Calculated results with some random noise added

wurtzite AlN, Ca on Al's site next to Zr on Al's site / approximate HSE06 / location of ε(+1/0) above the valence band edge: 0.57 eV
polar orthorhombic HfO2 (Pca21), nearest-neighbour pair of Zr at a site normally held by Hf and the V_O defect / approximate HSE06 / ε(0/-1) − E_V: 5.43 eV
beta-Si3N4, oxygen on the nitrogen site beside oxygen on the nitrogen site / approximate HSE06 (remark: the host may rearrange around O_N–O_N(-2); some electrons of O_N–O_N(-3) may be the host's own) / ε(-2/-3) above the valence band maximum: 4.95 eV